Estimates, from a fitted model

For each compound: ML-estimated a lattice parameter [Å]; ML-estimated average atomic volume [Å³]; ML-estimated formation enthalpy [eV/at.]; ML-estimated thermal conductivity [W/(m K)]; ML-estimated Debye temperature θ_D [K]
hexagonal SnCo3Sb (P6_3/mmc, No. 194), 4.857 15.01 -0.13 10.5 294
rhombohedral Ni2TaScO6 (R3, No. 146), 5.197 10.68 -2.56 5.1 531
cubic LaLuNi4 (F-43m, No. 216), 7.06 15.71 -0.44 16.6 255
tetragonal Na2As4Pd3Se14 (P4/n, No. 85), 8.84 24.9 -0.33 1.38 169
cubic Er2Os2O7 (Fd-3m, No. 227), 10.73 11.96 -2.44 3.53 404
hexagonal Nb2V3Mo (P6_3/mmc, No. 194), 4.078 15.56 -0.08 24.6 346
hexagonal Ba3Sr4B3Se9F5 (P6_3mc, No. 186), 7.98 24.5 -2.31 1.10 208
Ba2Nd0.71Mn0.29MoO6 (I4/m), 6.45 14.72 -2.91 1.83 373